Machine-learning estimates, not calculations

With ML-HSE06, we obtain for a Cl atom at an interstitial site beside substitutional C on the O sublattice in β-Ga2O3 a binding energy (positive if they attract) (C_O(+4) + Cl_i(+1) → C_O–Cl_i(+5)) of -0.6 eV.
With ML-estimated HSE06, we obtain for substitutional Si on the N site in the first coordination shell of an interstitial Na atom in wurtzite AlN (remark: shallow levels aren't counted) a +3/+2 thermodynamic level (from VBM) of 0.68 eV.
Calculations on Na at an interstitial site immediately neighbouring the Sr-on-Hf substitution in baddeleyite-type HfO2 with surrogate HSE06 yield a binding energy for E_F pinned at mid-gap of 0.66 eV.
Calculations on a P_O substitution paired with Si substituting for O in θ-Al2O3 (C2/m) with estimated HSE06 (remark: shallow levels aren't counted) yield a +1/0 thermodynamic level (from VBM) of 3.56 eV.
Calculations on a Na_i interstitial beside palladium in place of one carbon atom in 4H-SiC with ML-predicted HSE06 yield a fixed-charge binding energy (q = 0) of 0.96 eV.
Calculations on a single Y atom replacing Ca as a nearest neighbour of one Ni atom in an interstitial position in CaF2 (Fm-3m) with ML-HSE06 yield a binding energy with the Fermi level at the conduction band's bottom of 0.2 eV.
Calculations on the 1NN complex of P at a site normally held by Zr with the Ag-on-Zr substitution in monoclinic ZrO2 (P21/c) with surrogate HSE06 yield a binding energy (attraction positive) for Ag_Zr(-1) + P_Zr(+1) → Ag_Zr–P_Zr(0) of 1.09 eV.
Calculations on Sc on Si's site next to Sc on Si's site in α-quartz SiO2 with ML-predicted HSE06 yield a binding energy (attraction positive) for Sc_Si(0) + Sc_Si(0) → Sc_Si–Sc_Si(0) of 0.97 eV.
With surrogate HSE06, we obtain for a Fe atom at an interstitial site beside Sr substituting for Ga in wurtzite GaN (remark: shallow levels aren't counted) a (0/-1) level measured from the valence band maximum of 3.14 eV.
With estimated HSE06, we obtain for the Al_Ce-Ti_Ce pair in fluorite CeO2 (remark: shallow levels aren't counted) a transition level below conduction band (0/-1) of 2.53 eV.
With ML-predicted HSE06, we obtain for Cl on Si's site next to interstitial Fe in silicon (remark: shallow levels aren't counted) a transition level below conduction band (+1/0) of 0.3 eV.
With surrogate HSE06, we obtain for the Ge vacancy beside Mg in place of one Ge atom in germanium a complex binding energy for total charge 0 of 1.73 eV.